Estimated by a model fitted to DFT

Crystal  Symmetry  Case  Functional  Remark  Result
wurtzite GaN  No. 186  arsenic-carbon pair ($\mathrm{As_{N}}$–$\mathrm{C_{i}}$)  ML-estimated DFT-HSE06  shallow levels aren't counted  transition level above valence band (+2/+1) 1.46 eV
monoclinic HfO$_2$  -  phosphorus-tin pair ($\mathrm{P_{Hf}}$–$\mathrm{Sn_{Hf}}$)  ML-DFT-HSE06  -  binding energy (positive if they attract) (between neutral defects) 0.21 eV
corundum (Al$_2$O$_3$)  -  fluorine-nickel pair ($\mathrm{F_{i}}$–$\mathrm{Ni_{i}}$)  estimated DFT-HSE06  shallow levels aren't counted  transition level above valence band (+2/+1) 1.39 eV
3C-SiC  No. 216  germanium-vacancy pair ($\mathrm{Ge_{Si}}$–$\mathrm{V_{C}}$)  surrogate DFT-HSE06  -  binding energy (positive if they attract) (Ge_Si(0) + v_C(0) → Ge_Si–v_C(0)) 0.45 eV
wurtzite AlN  P63mc  As on N's site next to Mn on Al's site  estimated DFT-HSE06  shallow levels aren't counted  transition level above valence band (0/-1) 3.01 eV